The following values are all machine-learning estimates of the named functional's results, rather than calculations or measurements. Some random noise has been added.

This section concerns Au(111) on KCl(001) (rock salt structure) with S at 0.62 monolayer coverage where the two meet (remark: not checked against measurements), whose interfacial work of separation in ML-estimated r2SCAN is 0.0 J/m².
When the Cr(110)-on-Sn-ended 211 MAX-type Zr2SnC(0001) interface carrying 11.2 atoms of B per square nanometre (remark: not checked against measurements) is treated with ML-estimated r2SCAN, the interfacial work of separation (both surfaces relaxed, impurity retained by the one that binds it more strongly) is about 1.6 J/m2.
For In occupying one Ge site at the buried interface of CuSe2-covered Ge(111) (remark: an idealized interface), the interfacial segregation energy expected from ML-estimated r2SCAN is -0.78 eV.
The short answer is that the ML-estimated HSE06 binding energy (energy released when two neutral defects form a neutral pair) for the 1NN complex of an extra Ni atom between lattice sites with the H_i defect in SiGe, ordered as zinc blende (the real alloy is random) is 1.9 eV.
Turning to an overlayer of Os(0001) on ε-TaN-type TaN(10-11) with 1/2 ML of N at the buried interface (remark: this method has passed no lab check, and failed one on pairs that react), the ML-estimated r2SCAN+rVV10 work of separation after relaxation amounts to 2.7 J/m².
Turning to the Zn interstitial sitting between the Au film and the Si(111) surface (remark: an idealized interface), the ML-estimated r2SCAN segregation energy per dopant atom amounts to about -2.68 eV.
When Al(111) on rock salt-type HfC(110) with 2/3 ML of Mg between them (remark: this method has passed no lab check, and failed one on pairs that react) is treated with ML-estimated r2SCAN+rVV10, the film-substrate work of separation (including relaxation, with the impurity remaining on the surface where it is more stable) is 1.84 J/m².
The ML-estimated r2SCAN data give the impurity-modified work of separation for Os(0001) on B-ended TiB2(0001) (aluminium diboride structure) with 0.89 ML of Si where the two meet (remark: not checked against measurements) as 2.5 J/m2.
Checked the ML-estimated r2SCAN+rVV10 interfacial work of separation (both surfaces relaxed, impurity retained by the one that binds it more strongly) for the Ag(111)/Mo-ended CuAl2-type Mo2B(001) boundary decorated with a sheet density of 1.3e15 N atoms per cm² (remark: this method has passed no lab check, and failed one on pairs that react) and got 1.0 J/m².
System: the Zn interstitial next to the Sc interstitial in SiGe, ordered as zinc blende (the real alloy is random) (remark: all defects neutral); functional: ML-estimated HSE06; defect-pair binding energy: 1.33 eV.
If ML-estimated HSE06 is used for O on a host lattice site in the first coordination shell of H on a host lattice site in germanium, the resulting pair binding energy (energy of the isolated neutral defects minus that of the neutral pair) is about 1.2 eV.
We report the ML-estimated HSE06 pair binding energy (energy of the isolated neutral defects minus that of the neutral pair) for C at an interstitial site with a single Ga atom replacing Zn as its nearest neighbour in zinc-blende ZnS as about 2.4 eV.
The ML-estimated r2SCAN functional places the interface segregation energy (referenced to the dopant inside the semiconductor, negative if the best interface site attracts it) for the As-on-Si substitution at the interface of Si(110) with an overlayer of SrGe (relaxed from COD 2311053) (remark: an idealized interface) at -1.6 eV.
ML-estimated r2SCAN | a single C atom replacing Si at the interface that Si(001) forms with ScPd3 (remark: an idealized interface) | best-site segregation energy | -0.1 eV
